Machine-learning estimates (not calculations):

Ba3Ni4Al7 in I41/amd, tetragonal; ML-r2SCAN; estimated band-gap energy 0.0 eV
Ca2YZn3Cr2O12 in P1, triclinic; ML-r²SCAN+U; CBM effective mass 5 m_0
Ga0.5In0.5P/In0.4375Al0.1875Ga0.375As heterojunction, (001) orientation, at the in-plane lattice constant of Hg0.3125Mg0.6875S; ML-HSE06 + spin-orbit coupling (remark: this method failed a lab check); electron barrier from In0.5Ga0.5P into In0.4375Al0.1875Ga0.375As -0.3 eV
non-crystalline Ge0.35Zn0.34W0.23In0.08O1.85; ML-r2SCAN (remark: a learned potential made the glass); static dielectric constant 10
NaLi3TiO4 in I41/a, interstitial O; ML-HSE06 (remark: further charges may be stable); (+/0) CTL above the VBM 0.7 eV
F-43m GaAs(100) on Pm-3m TlCl(100); ML-r²SCAN+rVV10 (remark: this method failed a lab check); work per unit area to separate the interface into two free surfaces 0.4 J m⁻²
Nb3Ag2(111) surface in P4/mbm, tetragonal; ML-r2SCAN; energy of fluorine adsorption with the regularized-restored SCAN (r²SCAN) functional -2.3 eV
CoMg/a-HfSiO4; ML-r2SCAN (remark: a learned potential made the glass); work of adhesion Wad for rigid separation 1.3 J m⁻²
crystalline MoN/a-HfO2, with 4.5 interfacial O atoms per nm²; ML-r2SCAN (remark: a learned potential made the glass); work of adhesion Wad for rigid separation 3.7 J m⁻²
Rb3AsSe4(110) surface in Pnma, orthorhombic; ML-r²SCAN+rVV10; surface energy per unit area 0.3 J m⁻²
non-crystalline Si7C3 (1.790 g/cm3); ML-r²SCAN+rVV10 (remark: a learned potential made the glass); elastic modulus 74 GPa
Pm-3m SrZrO3(100) on Fm-3m Li3Sb(110); ML-r²SCAN+rVV10 with HSE06 band edges; hole barrier from SrZrO3 into Li3Sb -3.8 eV
Ba2Mg3 in P4/mmm, tetragonal; ML-r2SCAN; intraband plasma frequency 3.5 eV
LuTaS4 in P2/c, monoclinic; ML-r2SCAN; average lattice thermal conductivity κL at 300 K without isotope scattering (Boltzmann transport equation, r2SCAN) 3 W m⁻¹ K⁻¹
6H-SiC(000-1) covered by VPt; ML-r2SCAN; interfacial energy per unit area (γ_int) 1.3 J m⁻²
VSb2 on F-terminated diamond(111); ML-r2SCAN; interfacial energy per unit area (γ_int) -4.6 J m⁻²
SiGe9B22C7 in Cmcm, orthorhombic; ML-HSE06; ε∞ 9
BaPt2O4(103) surface in I41/a, tetragonal; ML-r2SCAN; surface energy per unit area 0.9 J m⁻²
Mg8NiRh12CuGe12(110) surface in Pm-3m, cubic; ML-RPBE; H adsorption energy (RPBE) -0.5 eV
non-crystalline Se0.34Te0.33Si0.19S0.14; ML-r²SCAN+rVV10 (remark: a learned potential made the glass); elastic modulus 14 GPa
KSb0.75Ta0.25O3/NaSbO3 heterojunction, (001) orientation, at the in-plane lattice constant of PbTiO3; an ML model of a dielectric-dependent hybrid + spin-orbit coupling (remark: this method failed a lab check); hole barrier from KTa0.25Sb0.75O3 into NaSbO3 0.1 eV
Rb6GaSb3 in P21/m, monoclinic; ML-r²SCAN+rVV10; elastic shear modulus 8 GPa
Ta2RuH2 in I4/mmm, tetragonal; ML-r2SCAN; ΔHf -0.2 eV atom⁻¹
KTl2AsCl6 in R-3, rhombohedral; ML-r2SCAN; optical dielectric constant calculated with r2SCAN 3.6
non-crystalline Bi0.43Ti0.38Nb0.19O1.88; ML-r2SCAN (remark: a learned potential made the glass); static dielectric constant 30
monolayer MoTe2 on ZrSiS; ML-r²SCAN+rVV10 with HSE06 band edges (remark: this method failed a lab check); electron barrier height 1.1 eV
CaLaWO4F3 in Cc, monoclinic; ML-r2SCAN (remark: without LO-TO splitting); maximum zone-center phonon frequency (no LO-TO splitting) 904 cm^-1
AgIn8Bi2 in C2/m, monoclinic; ML-r2SCAN; intraband plasma frequency 5.3 eV
ScAl2N3 in Cmc21, (010) surface; ML-LDA; ionisation energy 4.8 eV
ordered Hg0.25Cd0.75Se(001) surface in I-42m, tetragonal, from the bulk band edges; ML-r²SCAN+rVV10; ionisation energy 5.6 eV
LaSmLu2O6(001) surface in P21, monoclinic; ML-r2SCAN (remark: 4f levels left out); ionisation energy 5.0 eV
Cs2SrNp2S7 in I4/mmm, tetragonal; ML-r²SCAN+rVV10; CBM effective mass 6 m_0